Learned estimates of DFT results for possibly hypothetical materials (not calculations):

With ML-DFT (r2SCAN), we obtain for SnBi2O2(PO4)2 (I-43m, No. 217) a shear modulus of 40.1 GPa.

Calculations on ErWC2 (R-3m, No. 166) with ML-DFT (PBEsol) yield a shear modulus of 172 GPa.